Estimates from a network trained on simulations for materials that may not exist (not simulated directly)

Crystal & Symmetry & Theory & Result \\
\hline
C$_{14}$H$_{19}$N$_{7}$ & P-1 & ML-r2SCAN, quasi-harmonic to first order & average linear CTE at 300 K (r2SCAN) 25 10⁻⁶/K \\
YAgIn$_{2}$ & P4/mmm & ML-r2SCAN & average linear thermal expansion coefficient at 300 K 17 10⁻⁶/K \\
Mg$_{2}$MnAl$_{3}$Si$_{2}$O$_{12}$ & P1 & ML-r2SCAN, quasi-harmonic to first order & average linear CTE at 300 K (r2SCAN) 6 10⁻⁶/K \\
NdEuV$_{2}$O$_{8}$ & P2$_{1}$/c & ML-r2SCAN & average linear thermal expansion coefficient at 300 K 6 10⁻⁶/K \\
TiZr$_{4}$S$_{8}$ & C2/m & ML-r2SCAN, quasi-harmonic to first order & average linear CTE at 300 K (r2SCAN) 11 10⁻⁶/K \\
Mg4CdS5 & P3m1 & ML-r2SCAN, quasi-harmonic to first order & average linear CTE at 300 K (r2SCAN) 5 10⁻⁶/K \\
GaSb$_{3}$O$_{6}$ & Cmc2$_{1}$ & ML-r2SCAN & average linear thermal expansion coefficient at 300 K 14 10⁻⁶/K \\
ScSiBO$_{5}$ & C2 & ML-r2SCAN & average linear thermal expansion coefficient at 300 K 4 10⁻⁶/K \\
V$_{7}$Sn & I4/mmm & ML-r2SCAN, quasi-harmonic to first order & average linear CTE at 300 K (r2SCAN) 9 10⁻⁶/K \\
Ba4HfN4 & P-1 & ML-r2SCAN, quasi-harmonic to first order & average linear CTE at 300 K (r2SCAN) 11 10⁻⁶/K \\
La2CuTiS5 & Cmc21 & ML-r2SCAN, quasi-harmonic to first order & average linear CTE at 300 K (r2SCAN) 12 10⁻⁶/K \\
ordered Ba$_{0.5}$Ca$_{0.5}$YOF$_{3}$ & P-1 & ML-r2SCAN, quasi-harmonic to first order & average linear CTE at 300 K (r2SCAN) 16 10⁻⁶/K \\
mullite-type Bi$_{2}$Al$_{4}$O$_{9}$ & - & ML-r2SCAN, quasi-harmonic to first order & average linear CTE at 300 K (r2SCAN) 5 10⁻⁶/K \\
FeCo2Si3 & Cmmm & ML-r2SCAN, quasi-harmonic to first order & average linear CTE at 300 K (r2SCAN) 10 10⁻⁶/K \\
Ca$_{2}$Al$_{7}$ZnRh$_{4}$ & C222$_{1}$ & ML-r2SCAN, quasi-harmonic to first order & average linear CTE at 300 K (r2SCAN) 10 10⁻⁶/K \\
Ta$_{3}$Ga$_{3}$C & Fd-3m & ML-r2SCAN, quasi-harmonic to first order & average linear CTE at 300 K (r2SCAN) 8 10⁻⁶/K \\
KY4CoNi2C9 & Pmn21 & ML-r2SCAN, quasi-harmonic to first order & average linear CTE at 300 K (r2SCAN) 9 10⁻⁶/K \\
Mn2Si & P63/mmc & ML-r2SCAN & average linear thermal expansion coefficient at 300 K 14 10⁻⁶/K \\
Ta3MnGa4Co8Tc3 & Imma & ML-r2SCAN, quasi-harmonic to first order & average linear CTE at 300 K (r2SCAN) 8 10⁻⁶/K \\
Ca$_{3}$LaMg$_{5}$Ga$_{3}$O$_{14}$ & P4/mmm & ML-r2SCAN, quasi-harmonic to first order & average linear CTE at 300 K (r2SCAN) 11 10⁻⁶/K \\
La$_{5}$AuS$_{5}$ & P3m1 & ML-r2SCAN, quasi-harmonic to first order & average linear CTE at 300 K (r2SCAN) 10 10⁻⁶/K \\
ScVIrFe$_{6}$ & Pmma & ML-r2SCAN, quasi-harmonic to first order & average linear CTE at 300 K (r2SCAN) 9 10⁻⁶/K \\
GaPO$_{4}$ & P-1 & ML-r2SCAN & average linear thermal expansion coefficient at 300 K 6 10⁻⁶/K \\
K$_{3}$NiPd$_{3}$O$_{8}$ & C2/m & ML-r2SCAN, quasi-harmonic to first order & average linear CTE at 300 K (r2SCAN) 11 10⁻⁶/K \\
TiV2Mn2Co & P-31m & ML-r2SCAN, quasi-harmonic to first order & average linear CTE at 300 K (r2SCAN) 10 10⁻⁶/K \\
LaNi12 & I4/mmm & ML-r2SCAN, quasi-harmonic to first order & average linear CTE at 300 K (r2SCAN) 12 10⁻⁶/K \\
Sr$_{6}$Ca$_{3}$BiAs$_{2}$P$_{3}$ & P-1 & ML-r2SCAN+rVV10 & average linear thermal expansion coefficient at 300 K 12 10⁻⁶/K \\
Ga7Ge25Ir3Pt & P3m1 & ML-r2SCAN & average linear thermal expansion coefficient at 300 K 8 10⁻⁶/K \\
Cr$_{6}$Al$_{2}$C & P4/mmm & ML-r2SCAN, quasi-harmonic to first order & average linear CTE at 300 K (r2SCAN) 9 10⁻⁶/K \\
Al$_{7}$Ge$_{9}$Te$_{8}$ & R3m & ML-r2SCAN, quasi-harmonic to first order & average linear CTE at 300 K (r2SCAN) 7 10⁻⁶/K \\
MgSiP$_{2}$ & I-42d & ML-r2SCAN & average linear thermal expansion coefficient at 300 K 4 10⁻⁶/K \\
ZnFeGaO4 & R3m & ML-r2SCAN, quasi-harmonic to first order & average linear CTE at 300 K (r2SCAN) 5 10⁻⁶/K \\